Properties predicted by machine learning for possibly hypothetical materials (not first-principles results).

Formula & Space group & Theory & Interband ε2 (1.5 eV) \\
\hline
Sc2Rh5BeB2 & P4/mbm & ML-r2SCAN & 19.9 \\
HfY$_{3}$La$_{4}$Te$_{8}$ & R$\bar{3}$m, rhombohedral & ML-r2SCAN+rVV10 & 3.59 \\
Ru$_{3}$Eu$_{2}$Ge$_{5}$ & Ibam, orthorhombic & ML-r2SCAN & 17.5 \\
ScZr$_{2}$La$_{2}$ & R$\bar{3}$m, rhombohedral & ML-r2SCAN & 34.5 \\
Y$_{2}$AcAsP$_{2}$ & Cm, monoclinic & ML-r2SCAN+rVV10 & 9.1 \\
Ga$_{3}$Pt$_{4}$La$_{2}$Si & P$\bar{4}$m2, tetragonal & ML-r2SCAN & 20.4 \\
SnTi$_{4}$GeC$_{2}$ & P$\bar{6}$m2, hexagonal & ML-r2SCAN & 19.9 \\
InRuCa$_{2}$ & C2/m, monoclinic & ML-r2SCAN & 19.6 \\
PdCu$_{2}$CrVSr & P4/mmm, tetragonal & ML-r2SCAN & 23.4 \\
ZnNi$_{3}$Ba$_{2}$Ge$_{4}$ & P$\bar{4}$m2, tetragonal & ML-r2SCAN & 16.8 \\
Ag$_{2}$Pd$_{4}$TiCa & R$\bar{3}$m, rhombohedral & ML-r2SCAN & 21.1 \\
Y$_{6}$As$_{3}$TeS$_{2}$ & C2/m, monoclinic & ML-r2SCAN+rVV10 & 1.12 \\